Properties predicted by machine learning for real and hypothetical materials (not calculations):

[ML-r²SCAN] Dy3H3Se2SO15 (P2_1/c), at 300 K: isotopically pure lattice thermal conductivity = 1.7 W/(m K)
[ML-r²SCAN] BaBiSe3 (C2/m), temperature: 300: mean lattice thermal conductivity with one isotope of each element at 300 K by the Boltzmann equation in r2SCAN = 0.6 W/(m K)
[ML-r²SCAN+rVV10] Na2LiAsS4 (I-42m): mean lattice thermal conductivity with one isotope of each element at 300 K by the Boltzmann equation in r2SCAN = 1.0 W/(m K)
[ML-r²SCAN] Ca3Ti4Cu3Ge2O18 (Pma2), at 300 K: isotopically pure lattice thermal conductivity = 2.6 W/(m K)
[ML-r²SCAN] Ba9Sc6Al4Sb15As (P65), temperature: 300: mean lattice thermal conductivity with one isotope of each element at 300 K by the Boltzmann equation in r2SCAN = 1.1 W/(m K)
[ML-r²SCAN] SbS2 (Pa-3): mean lattice thermal conductivity with one isotope of each element at 300 K by the Boltzmann equation in r2SCAN = 1.1 W/(m K)
[ML-r²SCAN+rVV10] AlGaTe3 (P-31m), at 300 K: isotopically pure lattice thermal conductivity = 2.5 W/(m K)
[ML-r²SCAN] HgInPS (P-4c2): mean lattice thermal conductivity with one isotope of each element at 300 K by the Boltzmann equation in r2SCAN = 1.9 W/(m K)
[ML-r²SCAN+rVV10] Cs2ZrTe3 (P2_1/c): mean lattice thermal conductivity with one isotope of each element at 300 K by the Boltzmann equation in r2SCAN = 0.3 W/(m K)
[ML-r²SCAN+U] CuSrF4 (P2_1/c), at 300 K: isotopically pure lattice thermal conductivity = 1.8 W/(m K)
[ML-r²SCAN] Mg3InN3 (P4/mmm), at 300 K: isotopically pure lattice thermal conductivity = 9 W/(m K)
[ML-r²SCAN+U] double perovskite NaGdMgWO6, at 300 K: isotopically pure lattice thermal conductivity = 4 W/(m K)
[ML-r²SCAN+rVV10] BeCaBiI (P-1), temperature: 300: mean lattice thermal conductivity with one isotope of each element at 300 K by the Boltzmann equation in r2SCAN = 1.4 W/(m K)
[ML-r²SCAN+rVV10] delta-aluminum oxide hydroxide (Pmn2_1): mean lattice thermal conductivity with one isotope of each element at 300 K by the Boltzmann equation in r2SCAN = 33 W/(m K)
[ML-r²SCAN] MgF2 (magnesium difluoride) (Cmcm), at 300 K: isotopically pure lattice thermal conductivity = 14 W/(m K)
[ML-r²SCAN] MgMn4S5 (I4/mmm), at 300 K: isotopically pure lattice thermal conductivity = 5 W/(m K)
[ML-r²SCAN+U] Ta2TiMnMo2O12 (P-31c), at 300 K: isotopically pure lattice thermal conductivity = 5 W/(m K)
[ML-r²SCAN+rVV10] LuInSe2 (R-3m), at 300 K: isotopically pure lattice thermal conductivity = 1.1 W/(m K)
[ML-r²SCAN] Hf2Be4O7 (P6_3mc), temperature: 300: mean lattice thermal conductivity with one isotope of each element at 300 K by the Boltzmann equation in r2SCAN = 11 W/(m K)
[ML-r²SCAN] AgRu(SeO4)2 (P3c1), at 300 K: isotopically pure lattice thermal conductivity = 1.1 W/(m K)
[ML-r²SCAN] Y2SnTe3At5 (P1), temperature: 300: mean lattice thermal conductivity with one isotope of each element at 300 K by the Boltzmann equation in r2SCAN = 0.4 W/(m K)
[ML-r²SCAN] CuHg2AlS4 (I-4): mean lattice thermal conductivity with one isotope of each element at 300 K by the Boltzmann equation in r2SCAN = 0.8 W/(m K)
[ML-r²SCAN] Hg2GeS4 (I-42m), temperature: 300: mean lattice thermal conductivity with one isotope of each element at 300 K by the Boltzmann equation in r2SCAN = 0.7 W/(m K)
[ML-r²SCAN+rVV10] HgBeTe2 (I-42d), at 300 K: isotopically pure lattice thermal conductivity = 1.7 W/(m K)